Q: What does ML-HSE06 give for a nitrogen-site vacancy in RaSiN$_2$ (#64) (remark: further charges may be stable)?
A: The transition level above valence band (+1/0) is 2.91 eV.

Q: What does ML-r²SCAN+rVV10 and HSE06 give for CoAsPS$_6$ (#62)?
A: The static dielectric constant is 9.9.